At the ML model of a dielectric-dependent hybrid + SOC level, LaxBi1−xInO3 (x = 0.5)/Ba0.5Sr0.5Sn0.25Ti0.75O3, (001) orientation, at the in-plane lattice constant of KTaO3 (remark: this method failed a lab check) shows a conduction band offset ΔEc (positive if lower in La0.5Bi0.5InO3) of -1.24 eV.

According to an ML model of a learned potential, amorphous Si52Y37Ti11 oxynitride with 37% N has a specific mass of 3.87 g/cm3.

At the ML-r2SCAN+rVV10 with HSE06 band edges level, a film of hexagonal Ru7B3 (0001) on tetragonal ZrO2 (101) (remark: this method failed a lab check) shows an n-SBH of 2.07 eV.

At the ML-r²SCAN level, KLiZn2As2Se6 (I222) (temperature: 300) shows a directionally averaged lattice thermal conductivity κl at room temperature for a monoisotopic composition (Peierls–Boltzmann equation, r2SCAN) of 0.68 W/mK.

At the ML-r²SCAN level, amorphous SiO2/HfO2 with an oxide layer of 75% Mo and 25% Th (remark: a learned potential made the glass; this method failed a lab check; the HfO2 is largely crystalline) shows a threshold voltage shift of -0.264 V.

At the ML-r²SCAN level, Pd3Sn on top of Ga2AsSb (110) shows a specific interfacial energy of 0.26 J m⁻².

According to ML-r2SCAN+rVV10, amorphous GaSi (atomic ratio Ga:Si = 55:45, 1.859 g/cm3) (remark: a learned potential made the glass) has a formation energy of 0.22 eV/atom.

At the ML-r2SCAN+U and HSE06 level, AlMnF5 (Immm) shows an electronic part of the relative permittivity (εel) of 2.01.

According to ML-r2SCAN with HSE06 band edges, interstitial As in Ga5As3S3 (Pmm2) (remark: further charges may be stable) has a (+1/0) charge transition level above the VBM of 0.91 eV.

At the ML-HSE level, amorphous SiTeS (atomic ratio Si:Te:S = 23:30:47) (remark: a learned potential made the glass) shows a predicted bandgap without tail states of 2.20 eV.

At the ML-HSE06 + SOC level, Cd0.25Mg0.75S0.375Se0.3125Te0.3125/InAs, (110) orientation, at the in-plane lattice constant of GaSb (remark: this method failed a lab check) shows a valence band offset ΔEv (positive if lower in InAs) of -1.01 eV.

According to ML-r2SCAN+rVV10, the Au3K2RbAs2 (10-17) surface (R-3m) has a surface energy γ of 0.52 J m⁻².

According to ML-GGA-PBEsol, CeB2N2 (Fmm2) has a B0 of 171 GPa.

At the ML-r²SCAN level, Y3Mg3Co2P6IrPt6 (P63/mmc) shows a free-carrier plasma frequency of 2.67 eV.

At the ML-r²SCAN level, the Ga–Zr antisite pair in Ga3Zr5 (P63/mcm) (charge: 0) shows a swap energy ΔE_swap for two nearby atoms of 2.58 eV.

According to ML-r2SCAN with HSE06 band edges, TaPd3 on top of InP (110) (remark: this method failed a lab check) has an n-SBH of 0.35 eV.